At the ML-r2SCAN+rVV10 level, the (010) surface of PrInTe3 [Pmc21] (remark: 4f levels left out) shows an ionization energy of 5.5 eV.
According to ML-r2SCAN+rVV10, the monoclinic As1 K3 O4(10-1) surface [No. 13] has an ionization energy of 4.4 eV.